Machine-learning estimates, not calculations

{"formula": "zinc-blende CdTe", "sg": "F-43m", "case": "titanium-titanium pair (Ti_Cd–Ti_Cd)", "xc": "ML-HSE06", "E_bind for neutral pair from neutral constituents (> 0 is attractive) [eV]": -0.44}
{"formula": "monoclinic HfO2", "sg": "P21/c", "case": "interstitial Li next to interstitial Li", "xc": "ML-estimated HSE06", "E_bind for neutral pair from neutral constituents (> 0 is attractive) [eV]": 0.76}
{"formula": "anatase TiO2", "sg": "I41/amd", "case": "Co_i diffusion, 1+ charge state", "xc": "ML-predicted HSE06", "migration barrier [eV]": 0.82}
{"formula": "quartz (SiO2)", "sg": "P3221", "case": "oxygen-carbon pair (O_i–C_O)", "xc": "estimated HSE06", "remark": "shallow levels aren't counted", "(2+/+) charge transition level above the VBM [eV]": 1.81}
{"formula": "wurtzite GaN", "case": "lithium-arsenic pair (Li_i–As_Ga)", "xc": "ML-estimated HSE06", "E_bind for (As_Ga-Li_i)^{•••} from As_Ga^{••} + Li_i^{•} (> 0 is attractive) [eV]": -0.94}
{"formula": "cubic BAs", "case": "silicon-calcium pair (Si_As–Ca_B)", "xc": "ML-estimated HSE06", "E_bind for (Ca_B-Si_As)^{•} from Ca_B^{•} + Si_As′ + h⁺ (> 0 is attractive) [eV]": 1.06}
{"formula": "ZnGaInO4", "sg": "P2/m", "case": "tin-rhenium pair (Sn_Ga–Re_In), an ordered alloy", "xc": "estimated HSE06", "E_bind for (Re_In-Sn_Ga)^{••} from Re_In^{•} + Sn_Ga^{•} (> 0 is attractive) [eV]": -0.29}
{"formula": "wurtzite AlN", "case": "lutetium-beryllium pair (Lu_Al–Be_Al)", "xc": "ML-HSE06", "remark": "shallow levels aren't counted", "(0/−) charge transition level above the VBM [eV]": 1.11}
{"formula": "cubic In2O3", "case": "copper-carbon pair (Cu_i–C_In)", "xc": "estimated HSE06", "E_bind for (C_In-Cu_i)^{×} from C_In^{•} + Cu_i^{•} + 2 e⁻ (> 0 is attractive) [eV]": 1.61}
{"formula": "rutile GeO2", "case": "silicon-lithium pair (Si_Ge–Li_Ge)", "xc": "surrogate HSE06", "E_bind for neutral pair from neutral constituents (> 0 is attractive) [eV]": 0.44}
{"formula": "4H-SiC", "case": "carbon-strontium pair (C_i–Sr_Si)", "xc": "surrogate HSE06", "E_bind for (Sr_Si-C_i)^{•} from Sr_Si^{×} + C_i^{•} (> 0 is attractive) [eV]": 2.46}
{"formula": "zinc-blende GaSb", "sg": "F-43m", "case": "Nb_i diffusion, 1+ charge state", "xc": "estimated r²SCAN", "migration barrier [eV]": 1.27}
{"formula": "zinc-blende AlAs", "case": "chromium-carbon pair (Cr_i–C_i)", "xc": "ML-estimated HSE06", "remark": "shallow levels aren't counted", "(2+/+) charge transition level above the VBM [eV]": 0.25}
{"formula": "alpha-Al2O3", "sg": "R-3c", "case": "Ba on Al's site next to La on Al's site", "xc": "ML-estimated HSE06", "E_bind for (Ba_Al-La_Al)^{••} from Ba_Al^{•} + La_Al^{•} (> 0 is attractive) [eV]": 0.6}
{"formula": "β-Si3N4", "case": "sodium-magnesium pair (Na_i–Mg_Si)", "xc": "ML-estimated HSE06", "remark": "shallow levels aren't counted", "(0/−) charge transition level above the VBM [eV]": 0.83}
{"formula": "cassiterite (SnO2)", "case": "chromium-titanium pair (Cr_i–Ti_Sn)", "xc": "surrogate HSE06", "remark": "shallow levels aren't counted", "(2+/+) charge transition level below the CBM [eV]": 0.43}